Estimates, from a fitted model

For each compound: ML-estimated cell parameter c [Å]; ML-estimated bulk modulus [GPa]; ML-estimated volume per atom [Å³]
trigonal Sr3VAl3(SiO7)2 [P321, No. 150] is 4.83 102 12.73
CuNiSn [P63/mmc] is 6.0 123 14.58
tetragonal Mg0.7Pd1.3 [P4/mmm, No. 123] is 8.8 126 15.28
tetragonal Ca0.23Sr0.77Co1.96As2 [I4/mmm, No. 139] is 12.4 65 18.14
tetragonal Ba4Nb11Al2O20F [I4/mmm, No. 139] is 15.1 167 13.12
tetragonal Ba17Yb16Zn8Pt3.96Pd0.04O57 [I4/m, No. 87] is 6.3 125 14.38
hexagonal Mo0.847Zr0.035B1.8Si0.2 [P6/mmm, No. 191] is 6.9 263 9.10
hexagonal Rb6ZnSe4 [P6_3mc, No. 186] is 9.4 19.2 36.2
hexagonal RhAu [P6_3/mmc, No. 194] is 4.92 205 15.27
trigonal Ba8PbN6 [P31m, No. 157] is 9.2 42.0 25.7
hexagonal LaMg2Al [P6_3/mmc, No. 194] is 7.4 47.1 25.3
Sr0.4Nd1.6NiO4 [I4/mmm] is 15.1 143 12.76
tetragonal KFeMnF6 [P4_2nm, No. 102] is 8.9 48.8 14.35
tetragonal Y3S2F4 [I4/mmm, No. 139] is 12.4 98 16.42
rhombohedral Zn0.95Mg0.05SnO3 [R-3, No. 148] is 13.9 178 11.39
hexagonal Y2(WPd)5 [P6/mmm, No. 191] is 5.6 196 17.21